All values below are estimates from a machine-learned model of what the named method would give, not calculations or measurements. Some random noise has been added.

If you need the binding energy (positive if they attract) (between neutral defects) for the O vacancy adjacent to Ta in an interstitial position (V_O–Ta_i) in zircon-type ZrSiO4, ML-hybrid DFT (HSE06) gives about 2.9 eV.
If you need the binding energy (neutral defects, energy cost of separating the pair) for the Zn_Cd-Mg_Cd complex in zincblende CdTe, ML-hybrid DFT (HSE06) gives 0.8 eV.
For C on O's site next to Sb on O's site in alpha-quartz GeO2 (P3121), the E_bind (neutral defects, energy released on pairing) expected from ML-hybrid DFT (HSE06) is 2.1 eV.
At the ML-hybrid DFT (HSE06) level, the association energy (energy cost of separating the pair) for neutral defects for a bromine atom occupying a nitrogen lattice site adjacent to a tellurium atom occupying a nitrogen lattice site in GaN is -0.1 eV.
For B on C's site next to Y on C's site in C (Fd-3m), the ML-hybrid DFT (HSE06) Eb for neutral pair from neutral constituents (> 0 is attractive) is about 2.32 eV.
